These calculated values have been blurred a little, so none is exact

Within approximate HSE06, the 1NN complex of substitutional Ge on the Zr site with the Y_Zr substitutional defect in monoclinic ZrO2 (space group P21/c) is found to have a transition level below conduction band (-1/-3) of 1.42 eV.

Within approximate HSE06, a complex of Y at a La site and a V_O vacancy in hexagonal La2O3 is found to have a transition level below conduction band (+2/+1) of 1.72 eV.

Within approximate HSE06, N on O's site next to S on O's site in wurtzite ZnO (space group P63mc) (remark: N_O–S_O can rearrange into a lower defect) is found to have a 0/-1 transition level relative to the CBM (downward) of 0.55 eV.

C on O's site next to Ti on Ga's site in β-Ga2O3 was studied in approximate HSE06, where its distance of the +3/+1 level below the conduction band equals 2.34 eV.

Within approximate HSE06, the nearest-neighbour pair of an extra C atom between lattice sites and Al substituting for Si in silicon (remark: Al_Si–C_i can rearrange into a lower defect) is found to have a 0/-1 thermodynamic level below the CBM of 0.01 eV.

Within approximate HSE06, Cl on Se's site next to a vacancy of Se in bulk 2H-WSe2 is found to have a 0/-1 thermodynamic level below the CBM of 0.16 eV.

The 1NN complex of one Li atom in an interstitial position with Ca on the Ga sublattice in wurtzite GaN (space group P63mc) was studied in approximate HSE06, where its ε(+1/0) measured down from the conduction band edge equals 2.97 eV.

Ca substituting for Al paired with a N_O substitution in alpha-Al2O3 was studied in approximate HSE06, where its CBM-referenced depth of ε(0/-1) equals 6.06 eV.

Within approximate HSE06, B substituting for Si next to Mg substituting for Si in 4H-SiC (space group P63mc) (remark: B_Si–Mg_Si can rearrange into a lower defect) is found to have a +1/0 transition level relative to the CBM (downward) of 2.69 eV.

Within approximate HSE06, a vacancy of La next to interstitial H in rhombohedral LaAlO3 (space group R-3c) (remark: the host may rearrange around v_La–H_i(+1); the host may rearrange around v_La–H_i(0)) is found to have a +1/0 level below the conduction band minimum of 5.14 eV.

An extra O atom between lattice sites in the first coordination shell of the Hf_In substitutional defect in bixbyite In2O3 (space group Ia-3) was studied in approximate HSE06, where its depth of the +1/-1 level below the CBM equals 0.39 eV.

Within approximate HSE06, C on the O site next to Sn on the Si site in α-quartz SiO2 (remark: C_O–Sn_Si(+3) may not be converged; C_O–Sn_Si(+2) may not be converged; the host may rearrange around C_O–Sn_Si(+2)) is found to have a transition level below conduction band (+3/+2) of 7.59 eV.